Machine-learning estimates, not calculations

Within ML-predicted r2SCAN+rVV10, P21/c Pd7Se2(001) on P42/mnm MoO2(001) is found to have a work of separation of 1.53 J/m2.
Within ML-predicted r2SCAN+rVV10, P-6m2 WC(10-11) on P63/mmc Ti2GaN(0001) is found to have a work of separation of 5.03 J/m2.
I41/amd Sn(100) on P63/mcm Y5Ge3(0001) was studied in ML-predicted r2SCAN+rVV10, where its work of separation equals 1.93 J/m2.
the stannite Cu2CdGeTe4(001)/tetragonal AlInAs2(001) [zincblende (100)] interface was studied in ML-predicted r2SCAN+rVV10, where its work of separation equals 1.02 J/m2.
the C15 YRh2(111)/cubic AgCl(100) interface was studied in ML-predicted r2SCAN+rVV10 (remark: this method failed a lab check: work of separation), where its work of separation equals 2.43 J/m2.
Within ML-predicted r2SCAN+rVV10, F-43m CuBr(110) on Fm-3m CdF2(110) is found to have a work of separation of 0.59 J/m2.
the L12 ThRh3(100)/cubic AlAs(100) interface was studied in ML-predicted r2SCAN+rVV10 (remark: this method failed a lab check: work of separation), where its work of separation equals 4.18 J/m2.
the orthorhombic W2C(101)/trigonal TiTe2(0001) interface was studied in ML-predicted r2SCAN+rVV10, where its work of separation equals 1.7 J/m2.
the cubic LuS(100)/hexagonal Ti2AlC(0001) interface was studied in ML-predicted r2SCAN+rVV10, where its work of separation equals 2.47 J/m2.
the LaInO3(100)–TiN(001) interface was studied in ML-predicted r2SCAN+rVV10 (remark: this method failed a lab check: a work of adhesion's change between two substrates), where its work of separation equals 1.95 J/m2.
the fcc Pb(100)/rhombohedral CaPtF6(11-20) interface was studied in ML-predicted r2SCAN+rVV10 (remark: this method failed a lab check: work of separation), where its work of separation equals 1.01 J/m2.
Within ML-predicted r2SCAN+rVV10, P63/mmc ScTe(10-13) on Fm-3m Pt(100) is found to have a work of separation of 4.15 J/m2.
the cubic TiN(100)/MoSi2-type TaNi2(110) interface was studied in ML-predicted r2SCAN+rVV10, where its work of separation equals 2.62 J/m2.
Within ML-predicted r2SCAN+rVV10, the hexagonal Hf(0001)/sulvanite-type Cu3VSe4(110) interface (remark: this method failed a lab check: work of separation) is found to have a work of separation of 2.18 J/m2.
Within ML-predicted r2SCAN+rVV10, the tetragonal FeNi(001)/orthorhombic TiSi(210) interface is found to have a work of separation of 4.19 J/m2.
the cubic CoGa(110)/chalcopyrite AgInTe2(110) interface was studied in ML-predicted r2SCAN+rVV10 (remark: this method failed a lab check: work of separation), where its work of separation equals 1.12 J/m2.